Estimated by a model fitted to DFT

surrogate r2SCAN+rVV10 run on P63/mmc Nb2GaC(0001) on P63/mmc MoS2(0001) (remark: this method failed a lab check: work of separation) finished: interface separation energy = 2.4 J/m²
surrogate r2SCAN+rVV10 run on ζ-Fe2N-type W2C(111)/tetragonal Sr2TiO4(001) interface (remark: this method failed a lab check: work of separation) finished: interface separation energy = 1.5 J/m²
surrogate r2SCAN+rVV10 run on hexagonal Dy(10-10)/tetragonal HfSiS(001) interface finished: interface separation energy = 1.8 J/m²
surrogate r2SCAN+rVV10 run on Cmcm ScGe(001) on Fm-3m Ag(111) finished: interface separation energy = 1.8 J/m²
surrogate r2SCAN+rVV10 run on cubic Si(111)/orthorhombic BaPdS2(010) interface finished: interface separation energy = 1.3 J/m²
surrogate r2SCAN+rVV10 run on rhombohedral Ni3S2(10-11)/orthorhombic YSi(010) interface finished: interface separation energy = 2.1 J/m²
surrogate r2SCAN+rVV10 run on tetragonal NbAs(001)/tetragonal SrMoO4(001) interface (remark: this method failed a lab check: work of separation) finished: interface separation energy = 1.9 J/m²
surrogate r2SCAN+rVV10 run on trigonal ZrTe2(0001)/cubic AlAs(110) interface (remark: this method failed a lab check: work of separation) finished: interface separation energy = 0.2 J/m²
surrogate r2SCAN+rVV10 run on orthorhombic Ir2Si(001)/hexagonal YB2(10-10) interface finished: interface separation energy = 5.3 J/m²
surrogate r2SCAN+rVV10 run on monoclinic Pt5Se4(001)/cubic HfC(100) interface finished: interface separation energy = 1.6 J/m²
surrogate r2SCAN+rVV10 run on orthorhombic Sc2Te3(001)/trigonal BaMg2Bi2(0001) interface finished: interface separation energy = 0.6 J/m²
surrogate r2SCAN+rVV10 run on Pm-3n Nb3Au(100) on I-42m Cu2WS4(001) (remark: this method failed a lab check: work of separation) finished: interface separation energy = 2.1 J/m²
surrogate r2SCAN+rVV10 run on Im-3 IrAs3(100) on Fm-3m MgO(100) finished: interface separation energy = 0.4 J/m²
surrogate r2SCAN+rVV10 run on P63/mmc C(0001) on Pm-3m Ni3Si(110) finished: interface separation energy = 1.3 J/m²
surrogate r2SCAN+rVV10 run on face-centered cubic Pb(100)/half-Heusler TmNiSb(110) interface (remark: this method failed a lab check: work of separation) finished: interface separation energy = 1.4 J/m²
surrogate r2SCAN+rVV10 run on chalcopyrite CaGeN2(110)/tetragonal KAgO(110) interface finished: interface separation energy = 0.7 J/m²
surrogate r2SCAN+rVV10 run on Sc(0001) on C(0001) (graphite structure) (remark: this method failed its lab check) finished: work of interfacial separation per unit area = 1.1 J/m²
surrogate r2SCAN+rVV10 run on cubic LaPd3(100)/cubic NiAl(110) interface finished: interface separation energy = 3.4 J/m²
surrogate r2SCAN+rVV10 run on B1 HoS(100)/face-centered cubic Al(100) interface finished: interface separation energy = 1.5 J/m²
surrogate r2SCAN+rVV10 run on B2 PrHg(100)/orthorhombic BaB2Se6(001) interface (remark: this method failed a lab check: work of separation) finished: interface separation energy = 2.7 J/m²
surrogate r2SCAN+rVV10 run on film of K(110) on La-terminated X1 oxyorthosilicate-type La2SiO5(010) (remark: this method failed a lab check: a work of adhesion's change between two substrates) finished: work of interfacial separation per unit area = 0.4 J/m²
surrogate r2SCAN+rVV10 run on P63/mmc Ta2AlC(0001) on P-421c Pd4Se(001) finished: interface separation energy = 5.3 J/m²
surrogate r2SCAN+rVV10 run on cubic MgPd(100)/face-centered cubic Pb(100) interface finished: interface separation energy = 2.3 J/m²
surrogate r2SCAN+rVV10 run on trigonal BaMg2Sb2(0001)/cubic GaAs(110) interface finished: interface separation energy = 0.7 J/m²
surrogate r2SCAN+rVV10 run on Pm-3m HoMg(100) on F-43m BeS(110) (remark: this method failed a lab check: work of separation) finished: interface separation energy = 1.4 J/m²
surrogate r2SCAN+rVV10 run on cubic LaMg2(100)/cubic PbS(100) interface (remark: this method failed a lab check: work of separation) finished: interface separation energy = 1.5 J/m²
surrogate r2SCAN+rVV10 run on Fd-3m NdPt2(110) on P6/mmm NbAu2(10-10) finished: interface separation energy = 4.1 J/m²
surrogate r2SCAN+rVV10 run on monoclinic MoTe2(001)/tetragonal CoSn2(100) interface finished: interface separation energy = 0.6 J/m²
surrogate r2SCAN+rVV10 run on rhombohedral BiI3(0001)/trigonal AgScSe2(0001) interface finished: interface separation energy = 0.5 J/m²
surrogate r2SCAN+rVV10 run on P6/mmm YCu5(0001) on Im-3m Li(100) finished: interface separation energy = 2.1 J/m²
surrogate r2SCAN+rVV10 run on trigonal CaZn2P2(0001)/tetragonal BaS3(101) interface finished: interface separation energy = 0.5 J/m²
surrogate r2SCAN+rVV10 run on CoAl(110) on LaScO3(100) (orthorhombic perovskite structure) (remark: this method failed a lab check: a work of adhesion's change between two substrates) finished: work of interfacial separation per unit area = 1.4 J/m²